At the ML-PBEsol level, Mg2Be17In2Au6 (I4mm) shows a Young's modulus of 182 GPa.

At the ML-r2SCAN level, La2Pd6Ga (R-3m) shows a density of 10 g/cm³.